Estimates for ideal, clean interfaces

compound; functional; remark; work of separation [J/m²]
Immm Ti3B4 (001) deposited on F-43m HfPdSn (100); ML-r²SCAN+rVV10; this method failed a lab check: work of separation; 2.73
Pm-3m TiTc (111) deposited on I4/mmm VNi3 (112); ML-r²SCAN+rVV10; -; 4.46
P6_3/mcm Hf5Al3N (10-10) deposited on Pm-3m LaCd (100); ML-r²SCAN+rVV10; -; 2.35
Fddd TiGe2 (111) deposited on P-3m1 MgAl2C2 (0001); ML-r²SCAN+rVV10; this method failed a lab check: work of separation; 1.15